formula; theory; remark; shift in threshold voltage [V]
a-SiO2/a-HfO2 (oxide layer: 50% Pa + 50% Ra); ML-r²SCAN; "a learned potential made the glass; this method failed a lab check; the HfO2 is largely crystalline"; -0.609
amorphous SiO2/HfO2 with an oxide layer of V, at 3.6×10¹⁴ cations/cm²; ML-r²SCAN; "a learned potential made the glass; this method failed a lab check; the HfO2 is largely crystalline"; -0.233
amorphous SiO2/HfO2 with a dipole layer of Tm oxide; ML-r²SCAN; "a learned potential made the glass; this method failed a lab check; the HfO2 is largely crystalline"; -0.244
amorphous SiO2/HfO2 with an oxide layer of 75% Ac and 25% Ca; ML-r²SCAN; "a learned potential made the glass; this method failed a lab check; the HfO2 is largely crystalline"; -0.688
amorphous SiO2/HfO2 with an oxide layer of 75% In and 25% Nd; ML-r²SCAN; "a learned potential made the glass; this method failed a lab check; the HfO2 is largely crystalline"; -0.275
a-SiO2/a-HfO2 (oxide layer: 75% Lu + 25% Ra); ML-r²SCAN; "a learned potential made the glass; this method failed a lab check; the HfO2 is largely crystalline"; -0.492
a-SiO2/a-HfO2 (oxide layer: 75% Ac + 25% Ag); ML-r²SCAN; "a learned potential made the glass; this method failed a lab check; the HfO2 is largely crystalline"; -0.802
a-SiO2/a-HfO2 (oxide layer: 75% Tb + 25% La); ML-r²SCAN; "a learned potential made the glass; this method failed a lab check; the HfO2 is largely crystalline"; -0.477